Within ML-DD-RSH-CAM, a vacant O site in hexagonal Nb₂Sr₄O₉ in #176 (remark: further charges may be stable) is found to have a transition level above valence band (+1/0) of 4.93 eV.
A vanadium-on-Pd substitution in monoclinic PdSe₂O₅ in #15 was studied in ML-r²SCAN+rVV10 with HSE06 band edges (remark: further charges may be stable), where its transition level above valence band (+1/0) equals 1.65 eV.
Within ML-HSE06, a Te self-interstitial in cubic ZnMg₃Te₄ in #215 (remark: further charges may be stable) is found to have a transition level above valence band (+1/0) of 0.43 eV.
V on Ga's site in GaAlN2 in Pmc21 was studied in ML-r²SCAN with HSE06 band edges (remark: further charges may be stable), where its transition level above valence band (+1/0) equals 2.45 eV.
Within ML-HSE06, an Er self-interstitial in cubic MgEr₂O₄ in #227 (remark: further charges may be stable; 4f levels left out) is found to have a transition level above valence band (+1/0) of 5.34 eV.
In on Zn's site in LiZn2InTe4 in I-42m was studied in ML-HSE06 (remark: further charges may be stable), where its transition level above valence band (+1/0) equals 1.99 eV.
A P-on-H substitution in orthorhombic PdCa₂H₄ in #62 was studied in ML-r²SCAN with HSE06 band edges (remark: further charges may be stable), where its transition level above valence band (+1/0) equals 0.47 eV.
A vacant Sn site in tetragonal MgSnN₂ (magnesium tin nitride) in #122 was studied in ML-r²SCAN with HSE06 band edges (remark: further charges may be stable), where its transition level above valence band (+1/0) equals 1.89 eV.